Estimated by a model fitted to DFT

* cubic ErNiSb(110)/orthorhombic OsP₂(010) interface: ML-estimated r2SCAN+rVV10 work of separation W_sep 2.13 J/m2